Estimates, from a fitted model

For each compound: ML-estimated refractive index; ML-estimated formation enthalpy [eV/atom]; ML-estimated volume per atom [Å³]; ML-estimated band gap E_g [electronvolts]
K₀.₁₅Li₀.₈₅MgCrF₆ 1.4 -3.3 11.6 4.58
LaO0.52F0.48BiSe2 3.2 -1.9 24 0.73
Tl₂SnCl₅.₉₄Br₀.₀₆ 1.9 -1.2 28 3.92
BiClO₀.₇Te₀.₃ 2.7 -1.1 23 1.39
SrCl₁.₉₄Br₀.₀₆ 1.7 -2.9 28 7.42
Ti₂Nd₂SrO₈ 2.2 -3.6 12.8 3.69
Pb₀.₅₅₂Ca₀.₂₅₉₄Ti₀.₀₁₃₇Sr₀.₁₇₅F₂ [#225] 1.6 -3.2 16.0 5.70
Tl3NSe3 3.3 -0.08 27 1.11